Values estimated by a neural network for real and hypothetical materials (not simulated directly):

Formula  Space group  Functional  Bulk modulus B0 [GPa]
AgP2Se6  C2/c  ML-r²SCAN+rVV10  24.5